According to ML-r²SCAN+rVV10, K(110)/V-terminated SrVO3(001) (cubic perovskite type) (remark: this method failed a lab check) has a work of separation W_sep of 1.30 J/m².

At the ML-r²SCAN+U level, Sr3GeSn2O9 (P-3m1, trigonal) shows a formation energy of -2.52 eV/atom.

At the ML-HSE level, Li2CaHfF8 (C2, monoclinic) shows a predicted electronic band gap of 9.51 eV.

At the ML-r²SCAN+rVV10 level, AgCuGeS3 (P-1, triclinic) shows an effective mass (holes) of 1.03 m₀.

According to ML-r²SCAN with HSE06's shift, a-(SiO2)0.824(Al2O3)0.147(B2O3)0.029 (remark: a learned potential made the glass; this method failed a lab check) has a predicted Tauc optical gap of 6.86 eV.

At the ML-revTPSS level, LaVAl2 (I41/amd, tetragonal) shows a formation energy of -0.18 eV/atom.

At the ML-HSE06+D3 level, ordered Mg0.25Zn0.75S (I-42m, tetragonal) shows a formation energy of -1.11 eV/atom.

At the ML-r²SCAN level, ZrFe2 (Fd-3m, cubic) shows an intraband plasma frequency of 3.79 eV.

At the ML-r²SCAN with HSE06 band edges level, a film of YZn12 on Ga2AsSb(001) (remark: this method failed a lab check) shows an n-SBH of 0.02 eV.

At the ML-r²SCAN level, CoIr6Hf (P4/mmm, tetragonal) shows a shear modulus of elasticity of 161 GPa.

At the ML-r²SCAN level, EuRu (Pmmn, orthorhombic) shows a formation energy of -0.07 eV/atom.

At the ML-r²SCAN level, BeTa on amorphous ZrO2 (remark: a learned potential made the glass; this method failed a lab check) shows an EWF of 3.87 eV.

At the ML-r²SCAN level, a film of Nb on Cd2SeTe(001) shows an interface energy of 0.19 J/m².

At the ML-r²SCAN level, a dilute Ta solute in Zr (P63/mmc) shows a solution energy relative to the elemental solute of 0.73 eV.

According to ML-HSE, Li13P4N10Cl3 (Fm-3m, cubic) has an ion-clamped dielectric constant of 3.31.

According to ML-r²SCAN with HSE06 band edges, a film of LaSi on 4H-SiC(000-1) (remark: this method failed a lab check) has an n-SBH of 2.07 eV.

At the ML-r²SCAN level, the (001) surface of V4MnFe3 (P-4m2) shows an E_vac − EF of 3.90 eV.

At the ML-r²SCAN with HSE06 band edges level, a Br_O center in Ge3O4 (P42/mbc, tetragonal) (remark: further charges may be stable) shows a (+/0) level relative to the valence band maximum of 2.29 eV.

At the ML-r²SCAN level, Y2ZrIr2 (Immm, orthorhombic) shows a formation energy of -0.85 eV/atom.

According to ML-r²SCAN+rVV10 with HSE06 band edges, Pt3Sn(111) on BeO(11−20) (wurtzite structure) has an n-SBH of 5.54 eV.

At the ML-r²SCAN+rVV10 level, a-B56H40N4 (density 1.818 g/cm³) (remark: a learned potential made the glass) shows a Young's modulus (Y) of 152 GPa.

At the ML-r²SCAN level, Ta8Nb4Se11S7 (P312, trigonal) shows a predicted electronic band gap of 0.00 eV.

At the ML-r²SCAN level, KH3P2O7·H2O (P-1, triclinic) shows a predicted electronic band gap of 6.43 eV.

According to ML-r²SCAN, a-SnO2–Ga2O3–In2O3–SiO2 (89.9 mol% SnO2, 2.6 mol% Ga2O3, 3.2 mol% In2O3, 4.2 mol% SiO2) (remark: a learned potential made the glass) has a static k value of 14.3.

At the ML-r²SCAN+rVV10 with HSE06 band edges level, La(001)/YF3(010) (β-YF3 type) shows an n-SBH of 2.35 eV.

At the ML-HSE level, GaBi3O6 (I41/amd, tetragonal) shows a predicted electronic band gap of 3.14 eV.

At the ML-r²SCAN, quasi-harmonic to first order level, ZnSnSbP (I212121, orthorhombic) shows an αV/3 at 300 K (r2SCAN) of 7.1 ppm/°C.

According to ML-r²SCAN, ZnAl2TeSe3 (I-4m2) has a clamped-ion permittivity ε∞ computed with the r2SCAN functional of 6.14.

At the ML-r²SCAN level, Ba2Sr4PdRuO10 (P21/m) shows a formation energy of -2.40 eV/atom.

At the ML-r²SCAN level, a film of VNi2 on ZnO(0001) shows an interface energy of 0.26 J/m².

According to ML-r²SCAN, Co8Ni3Pt5 (Pmm2, orthorhombic) has an intraband plasma frequency of 5.24 eV.

At the ML-r²SCAN with HSE06 band edges level, a H_O center in Zn3Re4O17 (P-3m1, trigonal) (remark: further charges may be stable) shows a (0/−) level relative to the valence band maximum of 4.52 eV.